Surrogate-model predictions

Compound & Theory & Remark & Result \\
\hline
FeCo(110)/hafnium(10$\bar{1}$0) junction & ML-r2SCAN+rVV10 & - & separation work 4.32 J/m² \\
I4/mcm Mo5Ge3(110) on P63/mmc Ti3Al(10-10) & ML-r2SCAN+rVV10 & - & separation work 4.09 J/m² \\
titanium trialuminide (001)/bismuth metasilicate (100) junction & ML-r2SCAN+rVV10 & this method failed a lab check: work of separation & separation work 3.49 J/m² \\
Fm-3m TiN(100) on Pm-3n Mo3Si(100) & ML-r2SCAN+rVV10 & - & separation work 2.53 J/m² \\
lead telluride (100)/lanthanum fluorosulfide (001) junction & ML-r2SCAN+rVV10 & - & separation work 0.38 J/m² \\
Pt$_{3}$Si(11$\bar{1}$)/zirconium disulfide (0001) junction & ML-r2SCAN+rVV10 & this method failed a lab check: work of separation & separation work 0.91 J/m² \\
germanium(100)/Si$_{3}$Ge(210) [diamond structure (310)] junction & ML-r2SCAN+rVV10 & - & separation work 1.87 J/m² \\
strontium(111) on bismuth oxychloride (001) & ML-r2SCAN+rVV10 & this method failed a lab check: a work of adhesion's change between two substrates & ideal work of separation (W$_{sep}$) 0.84 J/m² \\
tin(110)/Cs$_{2}$P$_{3}$(001) junction & ML-r2SCAN+rVV10 & this method failed a lab check: work of separation & separation work 0.28 J/m² \\
AlB2-type yttrium disilicide (11$\bar{2}$0)/hexagonal niobium nitride (10$\bar{1}$0) junction & ML-r2SCAN+rVV10 & - & separation work 1.65 J/m² \\
P42/mnm SnO2(110) on C2/m CuNbO3(110) & ML-r2SCAN+rVV10 & - & separation work 1.75 J/m² \\
Im-3m Ta(110) on Pm-3m YbIn(110) & ML-r2SCAN+rVV10 & - & separation work 2.92 J/m² \\
Pt(111) on Ti-ended Ti3AlC2(0001) (312 MAX structure) & ML-r2SCAN+rVV10 & this method has passed no lab check, and failed one on pairs that react & ideal work of separation (W$_{sep}$) 6.14 J/m² \\
manganese antimonide (10$\bar{1}$0)/strontium sulfide (100) junction & ML-r2SCAN+rVV10 & this method failed a lab check: work of separation & separation work 0.37 J/m² \\
potassium antimonide (0001)/sodium peroxide (0001) junction & ML-r2SCAN+rVV10 & - & separation work 0.58 J/m² \\
pentatitanium trisilicide (10$\bar{1}$1)/Ge$_{4}$As$_{2}$Te$_{7}$(0001) junction & ML-r2SCAN+rVV10 & this method failed a lab check: work of separation & separation work 1.9 J/m² \\
ruthenium(0001) on zirconium nitride (110) & ML-r2SCAN+rVV10 & this method has passed no lab check, and failed one on pairs that react & ideal work of separation (W$_{sep}$) 3.89 J/m² \\
Ru$_{7}$B$_{3}$(11$\bar{2}$0)/pentatitanium trisilicide (10$\bar{1}$0) junction & ML-r2SCAN+rVV10 & - & separation work 5.68 J/m² \\
nickel subsulfide (10$\bar{1}$1)/silver tetrafluoroaurate (100) junction & ML-r2SCAN+rVV10 & this method failed a lab check: work of separation & separation work 0.73 J/m² \\
monoclinic molybdenum dioxide (10$\bar{1}$)/manganese aluminum (201) junction & ML-r2SCAN+rVV10 & - & separation work 2.25 J/m² \\
Zr$_{3}$O(11$\bar{2}$3)/tin selenide (100) (Pnma) junction & ML-r2SCAN+rVV10 & this method failed a lab check: work of separation & separation work 2.24 J/m² \\
CuAu(110)/titanium diselenide (0001) junction & ML-r2SCAN+rVV10 & - & separation work 1.02 J/m² \\
V$_{2}$B$_{3}$(010)/V$_{3}$B$_{4}$(110) junction & ML-r2SCAN+rVV10 & - & separation work 5.42 J/m² \\
Fm-3m NdSe(100) on P63/mmc Ti2AlC(0001) & ML-r2SCAN+rVV10 & - & separation work 2.17 J/m² \\
rhenium(0001) on molybdenum mononitride (0001) & ML-r2SCAN+rVV10 & this method has passed no lab check, and failed one on pairs that react & ideal work of separation (W$_{sep}$) 4.11 J/m² \\
SmRh(100)/cadmium uranate (010) junction & ML-r2SCAN+rVV10 & this method failed a lab check: work of separation & separation work 3 J/m² \\
platinum(001) on Zr-terminated calcium zirconate (010) & ML-r2SCAN+rVV10 & this method failed a lab check: a work of adhesion's change between two substrates & ideal work of separation (W$_{sep}$) 1.85 J/m² \\
indium(101) on Mg-terminated potassium magnesium fluoride (001) & ML-r2SCAN+rVV10 & this method failed a lab check: a work of adhesion's change between two substrates & ideal work of separation (W$_{sep}$) 0.31 J/m² \\
terbium monotelluride (100)/yttrium indium oxide (10$\bar{1}$0) junction & ML-r2SCAN+rVV10 & this method failed a lab check: work of separation & separation work 1.38 J/m² \\
Fm-3m PtIn2(111) on P63/mmc Ti2AlC(0001) & ML-r2SCAN+rVV10 & - & separation work 2.96 J/m² \\
tantalum triselenide (001)/tungsten carbide (10$\bar{1}$0) junction & ML-r2SCAN+rVV10 & - & separation work 1.05 J/m² \\
F-43m BeTe(111)B on Fm-3m Li2S(111) & ML-r2SCAN+rVV10 & - & separation work 0.73 J/m² \\